Neural-network predictions for real and hypothetical materials (not simulated directly).

Calculations on 1L-MoSSe (S side down) on a ZrSiTe electrode with ML-r2SCAN+rVV10 yield a unrelaxed work of separation of 0.3 J/m².
Calculations on monolayer WSSe (S side down) on TiS2 with ML-r2SCAN+rVV10 yield a unrelaxed work of separation of 0.3 J/m².
Calculations on monolayer InSe on Cu(111) with ML-r2SCAN+rVV10 yield a unrelaxed work of separation of 0.8 J/m².
Calculations on 1L-MoSSe (S side down) on an Al(111) electrode with ML-r2SCAN+rVV10 yield a unrelaxed work of separation of 0.5 J/m².
Calculations on 1L-phosphorene on a HfSiS electrode with ML-r2SCAN+rVV10 yield a unrelaxed work of separation of 0.3 J/m².
With ML-r2SCAN+rVV10, we obtain for 1L-MoSSe (Se side down) on a Pb(110) electrode a unrelaxed work of separation of 0.4 J/m².
Calculations on monolayer GeSe on Ag(110) with ML-r2SCAN+rVV10 yield a unrelaxed work of separation of 1.0 J/m².
With ML-r2SCAN+rVV10, we obtain for 1L-ZrS3 on a W(111) electrode a unrelaxed work of separation of 5.2 J/m².